Machine-learning estimates, not calculations

At the ML-r²SCAN+rVV10 level, trigonal Si3N4(10-10) covered by cubic LaRh2(100) (remark: this method failed a lab check: work of separation) shows a work of separation of 3.17 J/m².
At the ML-r²SCAN+rVV10 level, Pd(001)/Ti5Si3(10−10) (remark: this method has passed no lab check, and failed one on pairs that react) shows a work of separation of 4.78 J/m².
At the ML-r²SCAN+rVV10 level, orthorhombic Ta3N5(110) covered by tetragonal CoPt(001) (remark: this method failed a lab check: work of separation) shows a work of separation of 2.53 J/m².
According to ML-r²SCAN+rVV10, Ir(111) on Zr-ended ZrB2(0001) (aluminium diboride structure) (remark: this method has passed no lab check, and failed one on pairs that react) has a work of separation of 5.92 J/m².
At the ML-r²SCAN+rVV10 level, monoclinic LuNbO4(110) covered by orthorhombic TiB(001) (remark: this method failed a lab check: work of separation) shows a work of separation of 2.58 J/m².
According to ML-r²SCAN+rVV10, Pnma Pt3Ge2(101) on P-6m2 WC(10-11) has a work of separation of 3.24 J/m².
According to ML-r²SCAN+rVV10, orthorhombic W2C(010) covered by hexagonal Mn5Ge3(10-10) has a work of separation of 3.73 J/m².
At the ML-r²SCAN+rVV10 level, cubic SrTl(111) covered by cubic Au(111) shows a work of separation of 1.94 J/m².
At the ML-r²SCAN+rVV10 level, Cmc21 Ag2GeS3(100) on P63mc CdSe(10-10) shows a work of separation of 0.35 J/m².
According to ML-r²SCAN+rVV10, Cu3Au(111)/diamond-structured C(110) (remark: this method failed its lab check) has a work of separation of 2.67 J/m².
According to ML-r²SCAN+rVV10, C2/m CuAl(11-2) on Imma BaAg2(112) has a work of separation of 1.85 J/m².
According to ML-r²SCAN+rVV10, P-31m BaSb2O6(10-11) on Fm-3m K2Pt(110) has a work of separation of 0.79 J/m².
At the ML-r²SCAN+rVV10 level, I41/amd Sn(110) on Pnma Ni2Ge(101) shows a work of separation of 2.19 J/m².
At the ML-r²SCAN+rVV10 level, rhombohedral Mo3Te4(10-11) covered by hexagonal Ti3Se4(10-10) shows a work of separation of 1.1 J/m².
At the ML-r²SCAN+rVV10 level, Sr(001)/MoB2(10−14) (remark: this method has passed no lab check, and failed one on pairs that react) shows a work of separation of 2.17 J/m².
At the ML-r²SCAN+rVV10 level, tetragonal NbPd3(112) covered by cubic FeNi3(110) shows a work of separation of 4.26 J/m².